Ga9Ta2Sc6Y (P-1)
functional: ML-DFT-r2SCAN
interband ε2 at 0.5 eV: 56

ZrNi8Sn2 (Pna21)
functional: ML-DFT-r2SCAN
interband ε2 at 0.5 eV: 96

SnPdIrLa (R3m)
functional: ML-DFT-r2SCAN
interband ε2 at 0.5 eV: 50

Zr4BAs (P4/mcc)
functional: ML-DFT-r2SCAN
interband ε2 at 0.5 eV: 54

ScTe2S (Cmcm)
functional: ML-r²SCAN+rVV10
interband ε2 at 0.5 eV: 17.3

Ga4Sr (Cmcm)
functional: ML-DFT-r2SCAN
interband ε2 at 0.5 eV: 45.3

Sn2Cu2Mg2Sr (R-3m)
functional: ML-DFT-r2SCAN
interband ε2 at 0.5 eV: 3.48

Sb2Cu3 (Immm)
functional: ML-DFT-r2SCAN
interband ε2 at 0.5 eV: 78